compound  symmetry  theory  minimum unscreened plasma frequency [eV]
La2Pt4AlAs3  Cm  ML-r²SCAN  2.82
Mg8Al2Si  C2/m  ML-r²SCAN  5.45
ZrFe4Al9Si6  P42/nmc  ML-r²SCAN  0.67
K2HfIn7  Cmcm  ML-r²SCAN  1.60
Cr2Mo3As6P4  P4/mmm  ML-r²SCAN  1.47
Zr4PTe5  C2/m  ML-r²SCAN  1.29
Ba3Au2GeSi  Imm2  ML-r²SCAN  0.88
Ti6OCl  P-31c  ML-r²SCAN  1.40